Surrogate-model predictions

- Hf$_2$Te (001)/V$_2$C (110) interface: ML-estimated r2SCAN+rVV10 work of separation 2.3 J/m2